We used a machine-learned model to estimate what the named method would give for every value below; these are not calculations or measurements. Some random noise has been added.

Surrogate HSE06 puts the association energy (energy released on pairing, with all species neutral) for the Co_Ce substitutional defect as a nearest neighbour of an interstitial Fe atom in CeO2 (Fm-3m) at 3.8 eV.
Going by surrogate HSE06, the neutral binding energy (referenced to the two isolated neutral defects, positive if pairing is favoured) for the first-neighbour pair formed by substitutional Fe on the La site and a vacancy on the O sublattice in hexagonal La2O3 should be 0.94 eV.
Checked the surrogate HSE06 sequential binding energy (energy with which the preformed neutral cluster holds one further neutral interstitial) for an interstitial Al atom bound to a vacant site bordered by four Se in substitutional positions in Ge (Fd-3m) and got 2.11 eV.
When C substituting for Si at the interface of Si(001) with an overlayer of YH2 (remark: an idealized interface) is treated with surrogate r2SCAN, the best-site segregation energy (interface minus semiconductor interior) is 0.1 eV.
Surrogate HSE06 | a single Br atom replacing Te next to an interstitial Fe atom in zinc-blende CdTe | defect binding energy (pair and separate parts all uncharged, positive means bound) | 0.1 eV
Q: What is the surrogate HSE06 defect-defect binding energy for the Si vacancy in the first coordination shell of substitutional Li on the Ge site in SiGe (F-43m) (remark: all defects neutral)? A: 2.7 eV.
The surrogate HSE06 functional places the neutral-pair binding energy (positive when the pair is more stable than its separate neutral parts) for SiGe, ordered as zinc blende (the real alloy is random) with Se at a site normally held by Si sitting right next to a single Cr interstitial at 0.3 eV.
The surrogate HSE06 value of the neutral-state binding energy for LaAlO3 (R-3c) containing Mg on the La sublattice and the Al vacancy as nearest neighbours is about -0.5 eV.
Result for the first-neighbour pair formed by one B atom in place of a host Ge atom and a single Ta interstitial in germanium, surrogate HSE06 level, defect-pair binding energy (all species neutral, positive for attraction): about 1.6 eV.
